ML estimates:

compound, functional, remark, electron barrier from 4H-SiC into Lu0.7Zn0.3O1.35 [eV]
film of a-Lu0.7Zn0.3O1.35 on 4H-SiC, ML-r2SCAN with hybrid band edges, a learned potential made the glass; this method failed a lab check, -0.51